Surrogate-model predictions

Crystal & Symmetry & System & Method & Remark & Result \\
\hline
h-BN & P63/mmc & Mn replacing a B atom paired with a Zr_B substitution & ML-HSE06 & - & binding energy of the pair in charge state -2 0.45 eV \\
periclase (MgO) & - & B_Mg substitutional defect in the first coordination shell of the Ba_Mg substitutional defect & estimated HSE06 & shallow levels aren't counted & transition level above valence band (+1/0) 5.75 eV \\
2H-WS2 & - & nearest-neighbour configuration of Ga on the W sublattice and Zr substituting for W & surrogate HSE06 & - & pair binding energy for a Fermi level at the valence band's top 0.36 eV \\
wurtzite AlN & P63mc & Ge on the Al sublattice in the first coordination shell of a single Te atom replacing N & surrogate HSE06 & - & binding energy in the neutral charge state 2.6 eV \\
litharge-type SnO & - & nearest-neighbor pair of interstitial sodium and a chromium atom at an interstitial site & ML-estimated HSE06 & - & binding energy of the neutral pair 0.27 eV \\
HfO2 & Pca21 & P_O-Te_O complex & ML-predicted HSE06 & - & binding energy for P_O(+3) + Te_O(0) → P_O–Te_O(+3) 1.65 eV \\
Ge-I & - & complex of aluminum replacing a germanium atom and an iodine atom occupying a germanium site & estimated HSE06 & - & binding energy of the complex formed via Al_Ge(-1) + I_Ge(+2) → Al_Ge–I_Ge(+1) 1.05 eV \\
4H-SiC & - & In_C substitution next to Te at a C site & ML-predicted HSE06 & - & defect-pair binding energy for In_C(-1) + Te_C(0) → In_C–Te_C(-1) 0.24 eV \\
silicon & - & C in place of one Si atom paired with interstitial Mn & estimated HSE06 & shallow levels aren't counted & position of the +2/+1 level above the VBM 0.25 eV \\
zinc-blende AlAs & - & Ga(Al) diffusing via V(Al), q = -3 & ML-estimated r2SCAN & - & energy barrier for diffusion (excluding formation) 1.97 eV \\
α-Al2O3 & - & B_Al substitutional defect immediately neighbouring Si on the Al sublattice & estimated HSE06 & shallow levels aren't counted & ε(-1/-3) referenced to the valence band edge 7.51 eV \\
Hf0.5Zr0.5O2 in hafnia's polar orthorhombic form, with Hf and Zr in alternate (001) planes & - & interstitial C next to interstitial Cu & ML-predicted HSE06 & - & complex binding energy for total charge +6 -0.98 eV \\